Neural-network predictions for materials that may not exist (not simulated directly)

ML-HSE06 hybrid DFT run on CaPbMgTeO6 in P2_1, No. 4 finished: estimated band gap Eg = 4.22 eV
ML-r2SCAN meta-GGA run on PdNiCd in P6_3/mmc, No. 194, (11-20) surface finished: E_vac − EF = 4.48 eV
ML-r2SCAN meta-GGA run on Cd2Ge5Te2S11 in Cc, No. 9 finished: estimated band gap Eg = 1.64 eV
ML-r2SCAN meta-GGA run on Rh2F5 in C2/c, No. 15 finished: effective mass (holes) = 5.1 m_0
ML-r2SCAN meta-GGA run on Ti2Cu3 on ZnO(10-10) finished: interfacial energy γ = -1.95 J m-2
ML-r2SCAN meta-GGA run on V2ScO3 in Immm finished: ΔHf = -2.64 eV/atom
ML-r2SCAN meta-GGA run on Mn2CuB2 in P4/mbm, No. 127, (110) surface finished: surface energy σ = 2.53 J m-2
an ML model of a dielectric-dependent hybrid with spin–orbit coupling run on β-Ga2O3/β-(AlxGa1−x)2O3 (x = 0.625) heterojunction, coherently strained to (001)-oriented β-La2O3 (remark: this method failed a lab check) finished: conduction band step from β-Ga2O3 to β-Al1.25Ga0.75O3 = 1.11 eV
ML-r2SCAN+rVV10 with HSE06 band edges run on monoclinic Al2O3 (100)/LaBO3 (101) heterointerface finished: valence band step from LaBO3 to Al2O3 = -0.03 eV
ML-OFR2 run on VW2Cr in P4/mmm, No. 123 finished: ΔHf = -0.01 eV/atom
ML-HSE06 hybrid DFT run on LiCa2Al2NbSi2O12 in P2_1, No. 4 finished: estimated band gap Eg = 5.51 eV
ML-r2SCAN and r2SCAN+rVV10 run on Rb3VPb3Se7S in Cc, No. 9 finished: total (electronic + ionic) dielectric constant = 14.6
ML-r2SCAN, quasi-harmonic to first order run on antiperovskite Tb3AlC finished: direction-averaged linear expansion coefficient αL(300 K) computed with the r2SCAN functional = 7.6 ×10⁻⁶ K⁻¹
ML-r2SCAN meta-GGA run on ScBe4AlBi2O12 in Pmmm, No. 47 finished: estimated band gap Eg = 1.24 eV
ML-r2SCAN meta-GGA run on Al3Ga6Cu2P16 in P1, No. 1 finished: isotope-pure κph at T = 300 K, averaged over directions (BTE, r2SCAN) = 9.5 W m-1 K-1
ML-r2SCAN meta-GGA run on KNpO2(CO3) in P6_3/mmc, No. 194, (0001) surface finished: E_vac − E_VBM = 3.70 eV